Surrogate-model predictions for possibly hypothetical materials:

compound  symmetry  method  static dielectric constant
Cs3Lu2Co3Cu2O10  #194  ML-r²SCAN0  10
Sr4In5Si2AgS16  #40  ML-r²SCAN  13
Ba7SrSb4Te28Pb8  P-1  ML-r²SCAN and r²SCAN+rVV10  34
Cu6Sn5O16  #6  ML-r²SCANh  11
BaCdSiSe4  Ama2  ML-r²SCAN+rVV10  9
CaF2-type UN2  -  ML-r²SCAN  70
SrSe2O5  #14  ML-r²SCAN  8
Sr3Sc2S6  I4/mmm  ML-r²SCAN and r²SCAN+rVV10  19
NaInSe2  #166  ML-r²SCAN  16
Cs2TlCoF6  #71  ML-r²SCAN+U and HSE06  13
Li2CrSe4  #121  ML-r²SCAN and r²SCAN+rVV10  8
TlIn5S8  #8  ML-r²SCAN  29
AgGaSe2  #122  ML-r²SCANh  10
LiYW2O8  #13  ML-r²SCAN  16
Na6PtO5  #107  ML-r²SCAN  8
La3NiGaS7  #173  ML-r²SCAN and HSE06  16
RaSr2V12O24  #9  ML-r²SCAN+U, with HSE06's ε∞  22
Rb2Hg6Ti16O39  C2/m  ML-r²SCANh  31
BaSrSi3O8  #174  ML-r²SCAN  8
Mg3WO6  P21/c  ML-r²SCANh  25
BaAg2GeS4  I222  ML-r²SCAN and r²SCAN+rVV10  11
GdBiO3  P42/m  ML-r²SCAN  17
Gd2ZnTiTe6  #14  ML-r²SCAN and HSE06  29
Rb5Se3  I4/m  ML-r²SCAN and r²SCAN+rVV10  8